Estimated by a model fitted to DFT

compound, symmetry, case, functional, remark, result
monoclinic hafnia, P21/c, complex formed by the Hf vacancy and Na in an interstitial position (V(Hf)–Na(i)), ML-estimated HSE, shallow levels aren't counted, (0/1-) acceptor level above the valence band 1.54 eV
4H-silicon carbide, P63mc, complex formed by Cl at the C position and Cr at the Si position (Cl(C)–Cr(Si)), ML-HSE, shallow levels aren't counted, (3+/2+) triple donor level above the valence band 0.93 eV